Estimated by a model fitted to DFT

Substitutional Ag on the Si sublattice next to Ag at a Si site in silicon was studied in ML-HSE06 (remark: shallow levels aren't counted), where its 0/-1 transition level relative to the CBM (downward) equals 0.46 eV.
The Si-on-Ge substitution with Mg on the Ge sublattice as its nearest neighbour in α-quartz GeO2 (P3121) was studied in ML-predicted HSE06, where its defect-pair binding energy for Mg_Ge(0) + Si_Ge(0) → Mg_Ge–Si_Ge(0) equals 0.46 eV.